Task: estimate the ML-r²SCAN result for the yttrium germanide YGe₂ [Cmmm] (remark: without LO-TO splitting).
Answer: highest zone-center phonon 242 cm⁻¹

Q: What does ML-r2SCAN+rVV10 give for amorphous S64Ga14Ta11Zn11 oxide (remark: a learned potential made the glass)?
A: The Young's modulus is 51.3 GPa.